| Compound | Functional | Remark | Estimated Tauc gap [eV] |
|---|---|---|---|
| amorphous Ge-S-Ag (30 at.% S and 10 at.% Ag, balance Ge) | ML-r²SCAN with HSE06's shift | a learned potential made the glass; this method failed a lab check | 0.39 |
| amorphous Hf87Si9Sc4 oxide | ML-r²SCAN with HSE06's shift | a learned potential made the glass; this method failed a lab check | 5.56 |